| crystal | space group | system | functional | result |
|---|---|---|---|---|
| ZnPd(PO₄)₂ | I-4 | at 300 K | ML-DFT (r2SCAN) | isotopically pure lattice thermal conductivity 4.3 W/(m K) |
| ErPdBi | F-43m | - | ML-DFT (r2SCAN) | mean lattice thermal conductivity with one isotope of each element at 300 K by the Boltzmann equation in r2SCAN 7.5 W/(m K) |
| Sr₂Co₂O₅ | Cm | at 300 K | ML-r²SCAN+U | isotopically pure lattice thermal conductivity 2.07 W/(m K) |
| Y₃SbO₃ | C2/m | at 300 K | ML-DFT (r2SCAN) | isotopically pure lattice thermal conductivity 2.48 W/(m K) |
| RbK₂VO₄ | I-42m | - | ML-DFT (r2SCAN) | mean lattice thermal conductivity with one isotope of each element at 300 K by the Boltzmann equation in r2SCAN 1.04 W/(m K) |
| BaCaZnSbAs | Cmc2₁ | at 300 K | ML-r²SCAN+rVV10 | isotopically pure lattice thermal conductivity 1.85 W/(m K) |
| BaY₂Ge₃O₁₀ | P2₁/m | at 300 K | ML-DFT (r2SCAN) | isotopically pure lattice thermal conductivity 2.76 W/(m K) |
| BaAlPTe | R3m | - | ML-r²SCAN+rVV10 | mean lattice thermal conductivity with one isotope of each element at 300 K by the Boltzmann equation in r2SCAN 3.5 W/(m K) |
| CsCr5Se8 | C2/m | at 300 K | ML-DFT (r2SCAN) | isotopically pure lattice thermal conductivity 3.4 W/(m K) |
| BaGe4O9 | P321 | at 300 K | ML-DFT (r2SCAN) | isotopically pure lattice thermal conductivity 3.4 W/(m K) |
| VIn31P32 | P-43m | - | ML-r²SCAN+rVV10 | mean lattice thermal conductivity with one isotope of each element at 300 K by the Boltzmann equation in r2SCAN 32.1 W/(m K) |
| Ba₂CrV₃O₈ | P2₁/c | at 300 K | ML-r²SCAN+U | isotopically pure lattice thermal conductivity 3.4 W/(m K) |
| KZn₂O₂F | Cmc2₁ | at 300 K | ML-DFT (r2SCAN) | isotopically pure lattice thermal conductivity 2.36 W/(m K) |
| AgMg₂GaS₄ | I-42m | - | ML-DFT (r2SCAN) | mean lattice thermal conductivity with one isotope of each element at 300 K by the Boltzmann equation in r2SCAN 3.5 W/(m K) |
| SrMg2Ti2O7 | Imm2 | at 300 K | ML-DFT (r2SCAN) | isotopically pure lattice thermal conductivity 5.0 W/(m K) |
| SrMgSi | Pnma | temperature: 300 | ML-DFT (r2SCAN) | mean lattice thermal conductivity with one isotope of each element at 300 K by the Boltzmann equation in r2SCAN 3.7 W/(m K) |
| K₂PtF₆ | P-3m1 | at 300 K | ML-DFT (r2SCAN) | isotopically pure lattice thermal conductivity 0.97 W/(m K) |
| YGa₃Te₆ | P-31c | - | ML-r²SCAN+rVV10 | mean lattice thermal conductivity with one isotope of each element at 300 K by the Boltzmann equation in r2SCAN 1.46 W/(m K) |
| ZnAl₂SnP₄ | I-42m | at 300 K | ML-DFT (r2SCAN) | isotopically pure lattice thermal conductivity 36 W/(m K) |
| Rb₂MnFe(CO₃)₄ | Pca2₁ | at 300 K | ML-r²SCAN+U | isotopically pure lattice thermal conductivity 1.03 W/(m K) |
| PbAs₂GeO₈ | Cmmm | at 300 K | ML-r²SCAN+U | isotopically pure lattice thermal conductivity 6.0 W/(m K) |
| Rb3InAs2 | C2/c | at 300 K | ML-r²SCAN+rVV10 | isotopically pure lattice thermal conductivity 0.45 W/(m K) |
| BiNiO3 | P-1 | at 300 K | ML-r²SCAN+U | isotopically pure lattice thermal conductivity 3.13 W/(m K) |
| Cs₈SnSb₄ | Fd-3m | temperature: 300 | ML-DFT (r2SCAN) | mean lattice thermal conductivity with one isotope of each element at 300 K by the Boltzmann equation in r2SCAN 0.36 W/(m K) |